1. ZrSi2 on ZnSe(001): ML-r²SCAN interface energy -0.34 J/m2
2. Y3Ge5/β-Ga2O3(-201) Schottky contact: ML-r²SCAN interface energy -3.40 J/m2